# Surrogate-model predictions for real and hypothetical materials (not simulated directly)

Zr3Si(100) (P42/n) on ScTaO4(110) (P2/c); ML-r2SCAN+rVV10 with HSE06 band edges (remark: this method failed a lab check); electron Schottky barrier 1.06 eV
PdPtIn(101) surface in C2/m, #12; ML-r2SCAN meta-GGA; energy of adsorption of NH3 (r²SCAN meta-GGA) -0.79 eV
MoTe2 monolayer covered by a-Sr0.8Al0.2O1.1; ML-r2SCAN with hybrid band edges (remark: a learned potential made the glass; this method failed a lab check); CBO (barrier for electrons) 2.78 eV
Ba2AlO3Br in P4/nmm; ML-r2SCAN+U+rVV10; shear modulus μ 32.3 GPa